# Neural-network predictions for real and hypothetical materials (not first-principles results)

ML-r2SCAN shifted to the HSE06 gap run on Ag3O2(CO3)2 (No. 14) finished: static index of refraction (electronic only) = 2.83